At the ML-r2SCAN+rVV10 level, bilayer CuGe2Br (remark: this method failed a lab check) shows a work of separation of 0.303 J/m².